# Approximate values from a learned model for known or invented materials (not calculations)

With an ML model of a dielectric-dependent hybrid + spin-orbit coupling, we obtain for the β-Al0.25In0.5Ga1.25O3–β-Ga1.75Al0.25O3 heterointerface on a (001) β-Ga2O3 substrate (remark: this method failed a lab check) a VBO (β-Al0.25In0.5Ga1.25O3 relative to β-Al0.25Ga1.75O3) of 0.18 eV.
With an ML model of a dielectric-dependent hybrid + spin-orbit coupling, we obtain for β-In0.25Ga1.75O3/β-Al1.5Ga0.5O3 on β-Ga2O3(001) (remark: this method failed a lab check) a VBO (β-In0.25Ga1.75O3 relative to β-Al1.5Ga0.5O3) of 0.28 eV.
With an ML model of a dielectric-dependent hybrid + spin-orbit coupling, we obtain for BiGaO3/BaTiO3 on SrSnO3(001) (remark: this method failed a lab check) a VBO (BiGaO3 relative to BaTiO3) of 0.59 eV.
Calculations on the β-Al0.75In0.5Ga0.75O3–β-Al1.25In0.5Ga0.25O3 heterointerface on a (001) β-AlGaO3 substrate with an ML model of a dielectric-dependent hybrid + spin-orbit coupling (remark: this method failed a lab check) yield a VBO (β-Al0.75In0.5Ga0.75O3 relative to β-Al1.25In0.5Ga0.25O3) of 0.22 eV.
With an ML model of a dielectric-dependent hybrid + spin-orbit coupling, we obtain for the KNb0.75Ta0.25O3–CaSnO3 heterointerface on a (001) Ca0.5Pb0.5Zr0.5Sn0.5O3 substrate (remark: this method failed a lab check) a VBO (KTa0.25Nb0.75O3 relative to CaSnO3) of 0.83 eV.
Calculations on the YScO3–Sr0.5Ba0.5TiO3 heterointerface on a (001) Ba0.5Pb0.5TiO3 substrate with an ML model of a dielectric-dependent hybrid + spin-orbit coupling (remark: this method failed a lab check) yield a VBO (YScO3 relative to Ba0.5Sr0.5TiO3) of -0.30 eV.
With an ML model of a dielectric-dependent hybrid + spin-orbit coupling, we obtain for the β-Ga1.5Al0.5O3–β-AlGa0.5In0.5O3 heterointerface on a (010) β-Ga2O3 substrate (remark: this method failed a lab check) a VBO (β-Al0.5Ga1.5O3 relative to β-AlIn0.5Ga0.5O3) of 0.12 eV.
With an ML model of a dielectric-dependent hybrid + spin-orbit coupling, we obtain for the β-Ga1.25Al0.75O3–β-Ga0.75Al1.25O3 heterointerface on a (010) β-Ga2O3 substrate (remark: this method failed a lab check) a VBO (β-Al0.75Ga1.25O3 relative to β-Al1.25Ga0.75O3) of 0.08 eV.
Calculations on Ba0.5Ca0.5Hf0.25Sn0.75O3/NaNbO3 on SrSnO3(001) with an ML model of a dielectric-dependent hybrid + spin-orbit coupling (remark: this method failed a lab check) yield a VBO (Ba0.5Ca0.5Hf0.25Sn0.75O3 relative to NaNbO3) of -0.72 eV.
Calculations on the β-AlGaO3–β-Ga2O3 heterointerface on a (010) β-Al0.75Ga1.25O3 substrate with an ML model of a dielectric-dependent hybrid + spin-orbit coupling (remark: this method failed a lab check) yield a VBO (β-AlGaO3 relative to β-Ga2O3) of -0.01 eV.
Calculations on Ba0.5Ca0.5SnO3/SrSnO3 on LaAl0.25Sc0.75O3(001) with an ML model of a dielectric-dependent hybrid + spin-orbit coupling (remark: this method failed a lab check) yield a VBO (Ba0.5Ca0.5SnO3 relative to SrSnO3) of -0.01 eV.
With an ML model of a dielectric-dependent hybrid + spin-orbit coupling, we obtain for the SrHf0.5Zr0.5O3–SrTi0.75Hf0.25O3 heterointerface on a (001) SrTiO3 substrate (remark: this method failed a lab check) a VBO (SrZr0.5Hf0.5O3 relative to SrHf0.25Ti0.75O3) of -0.46 eV.
Calculations on the Ag0.5Na0.5NbO3–KNbO3 heterointerface on a (001) YInO3 substrate with an ML model of a dielectric-dependent hybrid + spin-orbit coupling (remark: this method failed a lab check) yield a VBO (Na0.5Ag0.5NbO3 relative to KNbO3) of 0.45 eV.
Calculations on the β-Ga2O3–β-Ga1.75Al0.25O3 heterointerface on a (001) β-Al0.5Ga1.5O3 substrate with an ML model of a dielectric-dependent hybrid + spin-orbit coupling (remark: this method failed a lab check) yield a VBO (β-Ga2O3 relative to β-Al0.25Ga1.75O3) of 0.00 eV.
Calculations on the CaZrO3–KSb0.75Nb0.25O3 heterointerface on a (001) PrScO3 substrate with an ML model of a dielectric-dependent hybrid + spin-orbit coupling (remark: this method failed a lab check) yield a VBO (CaZrO3 relative to KNb0.25Sb0.75O3) of -0.10 eV.
With an ML model of a dielectric-dependent hybrid + spin-orbit coupling, we obtain for Ba0.5Pb0.5Ti0.75Ge0.25O3/KTaO3 on La0.5Bi0.5Ga0.25Sc0.75O3(001) (remark: this method failed a lab check) a VBO (Ba0.5Pb0.5Ti0.75Ge0.25O3 relative to KTaO3) of 0.80 eV.
With an ML model of a dielectric-dependent hybrid + spin-orbit coupling, we obtain for β-AlGaO3/β-Al1.5In0.25Ga0.25O3 on β-Al0.25Ga1.75O3(010) (remark: this method failed a lab check) a VBO (β-AlGaO3 relative to β-Al1.5In0.25Ga0.25O3) of 0.19 eV.
Calculations on the SrTi0.75Hf0.25O3–BiSc0.75Al0.25O3 heterointerface on a (001) K0.5Ag0.5NbO3 substrate with an ML model of a dielectric-dependent hybrid + spin-orbit coupling (remark: this method failed a lab check) yield a VBO (SrHf0.25Ti0.75O3 relative to BiAl0.25Sc0.75O3) of -0.89 eV.
With an ML model of a dielectric-dependent hybrid + spin-orbit coupling, we obtain for NaNbO3/LaGa0.25Sc0.75O3 on K0.5Ag0.5TaO3(001) (remark: this method failed a lab check) a VBO (NaNbO3 relative to LaGa0.25Sc0.75O3) of 0.07 eV.
With an ML model of a dielectric-dependent hybrid + spin-orbit coupling, we obtain for the Sr0.5Pb0.5Hf0.75Sn0.25O3–KNbO3 heterointerface on a (001) SrHfO3 substrate (remark: this method failed a lab check) a VBO (Sr0.5Pb0.5Hf0.75Sn0.25O3 relative to KNbO3) of 0.42 eV.
Calculations on the β-Ga1.5Al0.5O3–β-Ga0.75Al1.25O3 heterointerface on a (010) β-Al1.5Ga0.5O3 substrate with an ML model of a dielectric-dependent hybrid + spin-orbit coupling (remark: this method failed a lab check) yield a VBO (β-Al0.5Ga1.5O3 relative to β-Al1.25Ga0.75O3) of 0.16 eV.
Calculations on β-Al0.5Ga1.5O3/β-Al1.5In0.5O3 on β-Al1.25Ga0.75O3(−201) with an ML model of a dielectric-dependent hybrid + spin-orbit coupling (remark: this method failed a lab check) yield a VBO (β-Al0.5Ga1.5O3 relative to β-Al1.5In0.5O3) of -0.06 eV.
With an ML model of a dielectric-dependent hybrid + spin-orbit coupling, we obtain for the β-In0.25Al0.75GaO3–β-Al1.25In0.25Ga0.5O3 heterointerface on a (−201) β-Al0.5Ga1.5O3 substrate (remark: this method failed a lab check) a VBO (β-Al0.75In0.25GaO3 relative to β-Al1.25In0.25Ga0.5O3) of 0.18 eV.
Calculations on CaSn0.75Ge0.25O3/KTa0.5Nb0.5O3 on PbHfO3(001) with an ML model of a dielectric-dependent hybrid + spin-orbit coupling (remark: this method failed a lab check) yield a VBO (CaSn0.75Ge0.25O3 relative to KTa0.5Nb0.5O3) of -0.58 eV.
Calculations on the AgNbO3–LaAlO3 heterointerface on a (001) LaGaO3 substrate with an ML model of a dielectric-dependent hybrid + spin-orbit coupling (remark: this method failed a lab check) yield a VBO (AgNbO3 relative to LaAlO3) of 0.90 eV.
Calculations on PbZrO3/KNbO3 on AgSbO3(001) with an ML model of a dielectric-dependent hybrid + spin-orbit coupling (remark: this method failed a lab check) yield a VBO (PbZrO3 relative to KNbO3) of 1.02 eV.
With an ML model of a dielectric-dependent hybrid + spin-orbit coupling, we obtain for the β-Ga1.5In0.5O3–β-Ga2O3 heterointerface on a (010) β-Ga2O3 substrate (remark: this method failed a lab check) a VBO (β-In0.5Ga1.5O3 relative to β-Ga2O3) of 0.05 eV.
With an ML model of a dielectric-dependent hybrid + spin-orbit coupling, we obtain for LaAl0.75Sc0.25O3/SrHfO3 on La0.5Y0.5ScO3(001) (remark: this method failed a lab check) a VBO (LaAl0.75Sc0.25O3 relative to SrHfO3) of 0.55 eV.
With an ML model of a dielectric-dependent hybrid + spin-orbit coupling, we obtain for the Y0.5La0.5ScO3–Na0.5K0.5SbO3 heterointerface on a (001) SrSnO3 substrate (remark: this method failed a lab check) a VBO (La0.5Y0.5ScO3 relative to K0.5Na0.5SbO3) of 0.36 eV.
With an ML model of a dielectric-dependent hybrid + spin-orbit coupling, we obtain for β-In0.5Ga1.5O3/β-In0.25Ga1.75O3 on β-In0.25Ga1.75O3(010) (remark: this method failed a lab check) a VBO (β-In0.5Ga1.5O3 relative to β-In0.25Ga1.75O3) of 0.05 eV.
Calculations on SrSn0.25Ti0.75O3/Ba0.5Sr0.5HfO3 on PbTiO3(001) with an ML model of a dielectric-dependent hybrid + spin-orbit coupling (remark: this method failed a lab check) yield a VBO (SrSn0.25Ti0.75O3 relative to Ba0.5Sr0.5HfO3) of 0.40 eV.
With an ML model of a dielectric-dependent hybrid + spin-orbit coupling, we obtain for SrSnO3/LaScO3 on Ba0.5Pb0.5ZrO3(001) (remark: this method failed a lab check) a VBO (SrSnO3 relative to LaScO3) of -0.52 eV.